Within ML-HSE, BSe$_{2}$F$_{3}$ (space group C2/c, no. 15) is found to have an electronic part of the polarisability (α$_{el}$) of 11.6 Å³ per formula unit.
MnFe(CO$_{3}$)$_{2}$ (space group P-1, no. 2) was studied in ML-HSE, where its electronic part of the polarisability (α$_{el}$) equals 9.8 Å³ per formula unit.
Within ML-HSE, YInSe$_{3}$ (space group Ama2, no. 40) is found to have an electronic part of the polarisability (α$_{el}$) of 22.2 Å³ per formula unit.
Sr$_{3}$YCr$_{2}$O$_{8}$ (space group P1, no. 1) was studied in ML-HSE, where its electronic part of the polarisability (α$_{el}$) equals 23.7 Å³ per formula unit.